ML-r2SCAN+U gives Cr8CaO20 [P2, #3] a site magnetic moment (max.) of 2.14 Bohr magnetons.

ML-DFT (r2SCAN) gives ZrV3N4 [P-4m2, #115] a site magnetic moment (max.) of 1.35 Bohr magnetons.

ML-r2SCAN+U predicts that OsFe3O7 [P-1, #2] has a site magnetic moment (max.) of 3.82 Bohr magnetons.

ML-DFT (r2SCAN) gives MgMnCrGe5 [F-43m] a site magnetic moment (max.) of 3.15 Bohr magnetons.

ML-r2SCAN+rVV10 predicts that Pt3Ir3GaMgO16 [Cmc21, #36] has a site magnetic moment (max.) of 0.46 Bohr magnetons.

ML-r2SCAN+U gives KCu2NbO6 [P6322] a site magnetic moment (max.) of 0.84 Bohr magnetons.

ML-r2SCAN+U predicts that Cu16Tl7SiO32 [P1, #1] has a site magnetic moment (max.) of 0.63 Bohr magnetons.

ML-DFT (r2SCAN) gives Pt3CoAl20Ho4 [C2/m, #12] (remark: 4f moments left out) a site magnetic moment (max.) of 0.55 Bohr magnetons.

ML-DFT (r2SCAN) predicts that Zn3Co5 [Cmmm, #65] has a site magnetic moment (max.) of 1.94 Bohr magnetons.

ML-r2SCAN+U gives IrF4 [Fdd2] a site magnetic moment (max.) of 0.51 Bohr magnetons.

ML-r2SCAN+rVV10 predicts that Mn3Co3Ga2 [R3m] has a site magnetic moment (max.) of 3.54 Bohr magnetons.

ML-DFT (r2SCAN) gives Mn3Fe3As5W [Pmmn, #59] a site magnetic moment (max.) of 3.62 Bohr magnetons.